Predictions of a model fitted to DFT

formula, theory, remark, conduction band offset (barrier for electrons) [eV]
amorphous Si0.8Sc0.2O1.63N0.18 on GaSb, ML-r2SCAN with hybrid band edges, a learned potential made the glass; this method failed a lab check, 3.4
Hf0.9Sc0.1O1.95 on top of 4H-SiC, ML-r2SCAN with hybrid band edges, a learned potential made the glass; this method failed a lab check, 0.9